Surrogate-model predictions for real and hypothetical materials (not first-principles results).

ML-r2SCAN+U run on calcium gold fluoride CaAu₂F₁₂ (C2), (100) facet finished: ionisation energy = 9.8 eV